Estimates for ideal, clean interfaces

With ML-estimated r²SCAN+rVV10, we obtain for R3̄m MoB₂ (101̄1) deposited on P4/nmm ZrSiSe (001) an ideal work of separation (W_sep) of 1.72 J/m^2. Calculations on Pm3̄m ThTe (111) deposited on I4/mmm K₂MgH₄ (001) with ML-estimated r²SCAN+rVV10 (remark: this method failed a lab check: work of separation) yield an ideal work of separation (W_sep) of 0.48 J/m^2.